Estimates, from a fitted model

# ML-estimated shear wave velocity [km/s]; ML-estimated volume per atom [Å³]
Gd$_{4}$PbS$_{7}$: 2.36, 23
GaAg$_{2}$I$_{2}$Cl$_{3}$: 1.13, 31
Cl16 Cs1 Ta3: 1.30, 28
Pr$_{0.07}$Zr$_{1.93}$Sb: 2.60, 23